## Ca2LaScAg2Se6 (P2_1/m, #11), at 300 K
ML-r2SCAN+rVV10 results
median MFP of heat-carrying phonons: 7.9 nm

## MgCuPtGa (I-4m2, #119)
ML-DFT (r2SCAN) results
smallest principal value of unscreened ħω_p: 5.94 eV

## Tl2HgGe2Te4S (P1, #1), Tl_Hg defect, in the growth that favours it most
ML-r2SCAN with HSE06 band edges results
remark: further charges may be stable
ΔEf(q = 0) with the Fermi energy at the VBM: 0.63 eV

## Pbcn FeAl3Si2(001)/Pnna GeAsSe(001), coincidence cell 2
ML-r2SCAN+rVV10 with HSE06 band edges results
remark: this method failed a lab check
Schottky barrier Φp: 1.17 eV

## Ta3Sn2SbMoSe14 (P3, #143)
ML-r2SCAN+rVV10 results
DOS(EF): 0.208 per eV per atom

## Tl(SH)2I (P2_1/m, #11)
ML-r2SCAN+rVV10 shifted to the HSE06 gap results
predicted absorption onset relative to the band gap: 0.198 eV

## C12H11ClO4S (P-1, #2)
ML-r2SCAN+rVV10 results
density: 1.59 g/cm3

## Ti2Fe2AsPO12 (P-1, #2)
ML-r2SCAN+U results
mean-field ordering temperature: 60 K

## Ag5Cu (R32, #155)
ML-DFT (r2SCAN) results
ρλ product along the best axis: 8.8 ×10⁻¹⁶ Ω m²

## Nb6RuCu (Pm-3, #200)
ML-DFT (r2SCAN) results
elastic stiffness C11: 365 GPa

## GeFeTe (P2_1, #4)
ML-r2SCAN shifted to the HSE06 gap results
α_direct at λ = 589 nm: 34.0 per μm

## Ag2ZrWO6 (R-3)
ML-DFT (r2SCAN) results
infrared intensity IIR of the strongest IR-active phonon: 5629 km/mol

## Cs2GeH (C2/c, #15)
ML-r2SCAN+rVV10 results
atomisation energy per atom including spin-orbit effects: 2.21 eV per atom

## Ca3Cr2O7 (I4/mmm, #139)
ML-r2SCAN+U results
normalized volume derivative of the magnetic moment, (V/M)(dM/dV): 0.54

## full-Heusler ScPd2Pb
ML-DFT (r2SCAN) results
interband part of Im ε(ω) at a photon energy of 2 eV: 10.7

## H14SiC4P2F6 (P-1, #2)
ML-r2SCAN with spin–orbit coupling results
k-linear spin-splitting coefficient of the valence band: 0.0000 eV Å

## LaCaIn6 (P4/mmm, #123)
ML-DFT (r2SCAN) results
average interband ε₂ between 800 and 2500 nm: 48.3

## Cd11Ir4O24 (I4_1/a, #88)
ML-DFT (r2SCAN) results
vl: 4.98 km/s

## Cs2CuTe2 (Immm)
ML-r2SCAN+U results
V/N: 41.6 Å³/atom

## TmThSi2GeRu4 (Cmmm, #65)
ML-DFT (r2SCAN) results
remark: 4f moments left out
magnetic moment: 0.000 Bohr magnetons per atom

## Y2AgZn4Al3 (P-4m2, #115)
ML-DFT (r2SCAN) results
E_coh: 3.13 eV per atom

## YMn10Ni5Ge5 (Cmmm, #65)
ML-DFT (r2SCAN) results
V/N: 14.0 Å³/atom

## La3Ni2Rh2Be4 (Immm, #71)
ML-DFT (r2SCAN) results
smallest principal value of unscreened ħω_p: 2.87 eV

## cobalt aluminide (110)/rock salt-structured zirconium nitride (001) stack
ML-r2SCAN+rVV10 results
remark: this method failed a lab check
work of adhesion (capped at twice the metal surface energy): 2.65 J m-2

## TiAlV7As2O26 (P42nm)
ML-hybrid DFT (HSE06) results
birefringence Δn: 0.111

## Y5Pd4Ge10 (P4/mbm, #127)
ML-DFT (r2SCAN) results
average sound velocity: 2.94 km/s

## Ca2Rh2AlSn3 (Cm, #8)
ML-DFT (r2SCAN) results
interband part of Im ε(ω) at a photon energy of 0.75 eV: 31.3

## WSe (P-6m2, #187)
ML-DFT (r2SCAN) results
maximum plasma frequency: 3.77 eV

## Ca3Al2Mn3O12 (Ia-3d, #230)
ML-r2SCAN with spin–orbit coupling results
SOC-corrected r2SCAN band gap: 1.89 eV

## TlCdSbF6 (P312)
ML-r2SCAN+rVV10 results
basal-plane hole effective mass: 2.95 m_e

## Y8Lu12Zr3ScRh16 (P312, #149)
ML-DFT (r2SCAN) results
remark: probably metallic, and in good metals electrons carry most of the heat
amorphous limit of the lattice thermal conductivity: 0.545 W/mK

## Sn3BiAs2Pd16 (P31m, #157)
ML-DFT (r2SCAN) results
volume-normalized absorption cross section of a small nanosphere in water (400–700 nm): 15.2 μm²/μm³